Formula & Functional & Remark & Hole barrier from the first layer into the second [eV] \\
\hline
BaTiO$_3$/SrHf$_{0.25}$Sn$_{0.75}$O$_3$ heterojunction, strained to Sr$_{0.5}$Pb$_{0.5}$HfO$_3$ (001) & an ML model of a dielectric-dependent hybrid+SOC & this method failed a lab check & 0.99 \\
KNbO$_3$/Ba$_{0.5}$Pb$_{0.5}$HfO$_3$ heterojunction, strained to Ba$_{0.5}$Pb$_{0.5}$HfO$_3$ (001) & an ML model of a dielectric-dependent hybrid+SOC & this method failed a lab check & -0.08 \\
SrZrO$_3$/Sr$_{0.5}$Pb$_{0.5}$Hf$_{0.75}$Ti$_{0.25}$O$_3$ heterojunction, strained to KTaO$_3$ (001) & an ML model of a dielectric-dependent hybrid+SOC & this method failed a lab check & -1.39 \\
La$_{0.5}$Y$_{0.5}$Sc$_{0.25}$In$_{0.75}$O$_3$/LaSc$_{0.25}$Lu$_{0.75}$O$_3$ heterojunction, strained to Ca$_{0.5}$Pb$_{0.5}$HfO$_3$ (001) & an ML model of a dielectric-dependent hybrid+SOC & this method failed a lab check & -0.28 \\
β-(In$_{0.125}$Ga$_{0.875}$)$_2$O$_3$/β-Al$_{0.75}$In$_{0.5}$Ga$_{0.75}$O$_3$ heterojunction, strained to β-Al$_{0.75}$Ga$_{1.25}$O$_3$ (010) & an ML model of a dielectric-dependent hybrid+SOC & this method failed a lab check & -0.09 \\
Ba$_{0.5}$Sr$_{0.5}$HfO$_3$/CaZr$_{0.75}$Ti$_{0.25}$O$_3$ heterojunction, strained to Sr$_{0.5}$Pb$_{0.5}$HfO$_3$ (001) & an ML model of a dielectric-dependent hybrid+SOC & this method failed a lab check & -0.24 \\
β-Al$_{1.25}$In$_{0.25}$Ga$_{0.5}$O$_3$/β-(Al$_{0.125}$Ga$_{0.875}$)$_2$O$_3$ heterojunction, strained to β-Al$_{0.25}$In$_{0.25}$Ga$_{1.5}$O$_3$ (010) & an ML model of a dielectric-dependent hybrid+SOC & this method failed a lab check & -0.19 \\
K$_{0.5}$Na$_{0.5}$NbO$_3$/KTa$_{0.25}$Nb$_{0.75}$O$_3$ heterojunction, strained to NdScO$_3$ (001) & an ML model of a dielectric-dependent hybrid+SOC & this method failed a lab check & 0.07 \\
Ba$_{0.5}$Sr$_{0.5}$Zr$_{0.25}$Ti$_{0.75}$O$_3$/Sr$_{0.5}$Ca$_{0.5}$HfO$_3$ heterojunction, strained to PbSn$_{0.5}$Ti$_{0.5}$O$_3$ (001) & an ML model of a dielectric-dependent hybrid+SOC & this method failed a lab check & 0.61 \\
KTa$_{0.25}$Nb$_{0.75}$O$_3$/SrHfO$_3$ heterojunction, strained to Ca$_{0.5}$Pb$_{0.5}$Zr$_{0.5}$Sn$_{0.5}$O$_3$ (001) & an ML model of a dielectric-dependent hybrid+SOC & this method failed a lab check & 0.57 \\
BaSn$_{0.25}$Ti$_{0.75}$O$_3$/NaTaO$_3$ heterojunction, strained to SrTiO$_3$ (001) & an ML model of a dielectric-dependent hybrid+SOC & this method failed a lab check & 0.38 \\
K$_{0.5}$Ag$_{0.5}$NbO$_3$/KTaO$_3$ heterojunction, strained to SrTiO$_3$ (001) & an ML model of a dielectric-dependent hybrid+SOC & this method failed a lab check & 0.71 \\
β-(Al$_{0.75}$In$_{0.25}$)$_2$O$_3$/β-(Al$_{0.625}$Ga$_{0.375}$)$_2$O$_3$ heterojunction, strained to β-Al$_{1.25}$In$_{0.25}$Ga$_{0.5}$O$_3$ ($\bar{2}$01) & an ML model of a dielectric-dependent hybrid+SOC & this method failed a lab check & 0.29 \\
AgTaO$_3$/K$_{0.5}$Na$_{0.5}$SbO$_3$ heterojunction, strained to CaTiO$_3$ (001) & an ML model of a dielectric-dependent hybrid+SOC & this method failed a lab check & 1.62 \\
BiInO$_3$/AgTaO$_3$ heterojunction, strained to BaSnO$_3$ (001) & an ML model of a dielectric-dependent hybrid+SOC & this method failed a lab check & 0.12 \\
β-AlGaO$_3$/β-(In$_{0.25}$Ga$_{0.75}$)$_2$O$_3$ heterojunction, strained to β-Ga$_2$O$_3$ (010) & an ML model of a dielectric-dependent hybrid+SOC & this method failed a lab check & -0.05 \\
Ca$_{0.5}$Pb$_{0.5}$Zr$_{0.75}$Sn$_{0.25}$O$_3$/SrTiO$_3$ heterojunction, strained to KTa$_{0.5}$Sb$_{0.5}$O$_3$ (001) & an ML model of a dielectric-dependent hybrid+SOC & this method failed a lab check & 0.71 \\
Sr$_{0.5}$Ca$_{0.5}$HfO$_3$/PbSnO$_3$ heterojunction, strained to KTaO$_3$ (001) & an ML model of a dielectric-dependent hybrid+SOC & this method failed a lab check & -0.92 \\
KTaO$_3$/LaAl$_{0.75}$In$_{0.25}$O$_3$ heterojunction, strained to NdGaO$_3$ (001) & an ML model of a dielectric-dependent hybrid+SOC & this method failed a lab check & -0.17 \\
β-(Al$_{0.25}$Ga$_{0.75}$)$_2$O$_3$/β-Al$_{1.25}$In$_{0.25}$Ga$_{0.5}$O$_3$ heterojunction, strained to β-Al$_{0.5}$In$_{0.5}$GaO$_3$ (001) & an ML model of a dielectric-dependent hybrid+SOC & this method failed a lab check & 0.28 \\
LaSc$_{0.25}$Lu$_{0.75}$O$_3$/NaSbO$_3$ heterojunction, strained to KTaO$_3$ (001) & an ML model of a dielectric-dependent hybrid+SOC & this method failed a lab check & 1.03 \\
LaAlO$_3$/LaAl$_{0.5}$In$_{0.5}$O$_3$ heterojunction, strained to KTaO$_3$ (001) & an ML model of a dielectric-dependent hybrid+SOC & this method failed a lab check & 0.20 \\
β-Al$_{0.75}$In$_{0.25}$GaO$_3$/β-AlGaO$_3$ heterojunction, strained to β-Al$_{0.75}$Ga$_{1.25}$O$_3$ (010) & an ML model of a dielectric-dependent hybrid+SOC & this method failed a lab check & 0.06 \\
SrZrO3/Ba0.5Sr0.5ZrO3 on LaScO3(001) & an ML model of a dielectric-dependent hybrid+SOC & this method failed a lab check & -0.04 \\
Ca0.5Pb0.5Zr0.75Ti0.25O3/LaAl0.25Y0.75O3 on Ba0.5Pb0.5SnO3(001) & an ML model of a dielectric-dependent hybrid+SOC & this method failed a lab check & 0.94 \\
β-Ga$_2$O$_3$/β-AlGaO$_3$ heterojunction, strained to β-In$_{0.25}$Ga$_{1.75}$O$_3$ (010) & an ML model of a dielectric-dependent hybrid+SOC & this method failed a lab check & 0.02 \\
Ba0.5Pb0.5Hf0.5Ti0.5O3/KTa0.75Nb0.25O3 on PbHfO3(001) & an ML model of a dielectric-dependent hybrid+SOC & this method failed a lab check & 0.37 \\
β-AlGaO$_3$/β-Al$_{0.5}$In$_{0.5}$GaO$_3$ heterojunction, strained to β-Al$_{1.25}$Ga$_{0.75}$O$_3$ (010) & an ML model of a dielectric-dependent hybrid+SOC & this method failed a lab check & -0.32 \\
Ca$_{0.5}$Pb$_{0.5}$Zr$_{0.25}$Hf$_{0.75}$O$_3$/PbTiO$_3$ heterojunction, strained to La$_{0.5}$Bi$_{0.5}$Sc$_{0.5}$Lu$_{0.5}$O$_3$ (001) & an ML model of a dielectric-dependent hybrid+SOC & this method failed a lab check & -0.12 \\
KTaO$_3$/Ba$_{0.5}$Sr$_{0.5}$TiO$_3$ heterojunction, strained to Ba$_{0.5}$Pb$_{0.5}$Hf$_{0.25}$Sn$_{0.75}$O$_3$ (001) & an ML model of a dielectric-dependent hybrid+SOC & this method failed a lab check & -0.27 \\
β-(Al$_{0.375}$Ga$_{0.625}$)$_2$O$_3$/β-(In$_{0.125}$Ga$_{0.875}$)$_2$O$_3$ heterojunction, strained to β-Al$_{0.25}$Ga$_{1.75}$O$_3$ ($\bar{2}$01) & an ML model of a dielectric-dependent hybrid+SOC & this method failed a lab check & -0.26 \\
β-Al$_{1.25}$Lu$_{0.25}$Ga$_{0.5}$O$_3$/β-(Al$_{0.25}$Ga$_{0.75}$)$_2$O$_3$ heterojunction, strained to β-Al$_{0.25}$In$_{0.25}$Ga$_{1.5}$O$_3$ (010) & an ML model of a dielectric-dependent hybrid+SOC & this method failed a lab check & -0.12 \\